Estimates, from a fitted model

For each compound: ML-estimated conductivity effective mass of electrons [free electron masses]; ML-estimated melting temperature [kelvin]; ML-estimated atomic volume [Å³]; ML-estimated static dielectric constant; ML-estimated thermal conductivity k [W/(cm K)]
HgKP is 0.079 890 27.4 13.5 0.021
NaIr2O12P3 (#14) is 6.8 1100 12.25 7.8 0.035
ScYSr3O6 is 1.1 2200 15.29 19.6 0.017
Pr3Rb3TeO9 is 0.63 1800 17.30 15.1 0.012
Hf0.94Re0.06Br4 is 4.1 710 32.2 6.2 0.009
HfN1.064O0.266 is 0.69 2800 11.48 24.2 0.059
GaH6Cl3O3 is 0.51 390 13.83 5.2 0.016
LiHo2GaTe2Cl6 is 1.1 920 27.1 9.0 0.0077
Er2ZnTe4 is 0.30 1500 31.5 14.1 0.012
ErHSe is 0.33 1800 16.52 16.6 0.044
AgGaTl2Tb2S6 is 0.67 1200 23.9 21.4 0.0063
Na2Sb is 0.26 950 29.3 13.6 0.012